Surrogate-model predictions

| Compound | Theory | Remark | Result |
|---|---|---|---|
| cubic TaN(100) on Ba3V2O8(01-12) | estimated r2SCAN+rVV10 | this method failed a lab check: work of separation | interface separation energy 1.2 J m-2 |
| CuS2(100) on Co2FeSi(100) | estimated r2SCAN+rVV10 | - | interface separation energy 2.5 J m-2 |
| Sc2C(01-11) on Th(100) | estimated r2SCAN+rVV10 | - | interface separation energy 2 J m-2 |
| P6322 Ni3N(0001) on I4/mmm TiAl3(001) | estimated r2SCAN+rVV10 | - | interface separation energy 4.5 J m-2 |
| Ca(001) on Al-ended Ta2AlC(0001) | estimated r2SCAN+rVV10 | this method has passed no lab check, and failed one on pairs that react | work of interfacial separation per unit area 1.8 J m-2 |
| Cr3C2(101) on KrF2(112) | estimated r2SCAN+rVV10 | this method failed a lab check: work of separation | interface separation energy 4 J m-2 |
| Pd(111) on Ti5Al2C3(0001) | estimated r2SCAN+rVV10 | - | interface separation energy 5.6 J m-2 |
| La2TiO5(001) on Sr2Nb2O7(010) | estimated r2SCAN+rVV10 | - | interface separation energy 1.5 J m-2 |
| LaMg(110) on Ti2AlC(0001) | estimated r2SCAN+rVV10 | - | interface separation energy 2.6 J m-2 |
| Ni3C(01-12) on SnSb2Te4(0001) | estimated r2SCAN+rVV10 | this method failed a lab check: work of separation | interface separation energy 1.8 J m-2 |
| Pd3Te2(010) on HfRu(111) | estimated r2SCAN+rVV10 | - | interface separation energy 3.5 J m-2 |
| Ti3InN(111) on AlN(0001)B | estimated r2SCAN+rVV10 | this method failed a lab check: work of separation | interface separation energy 3.5 J m-2 |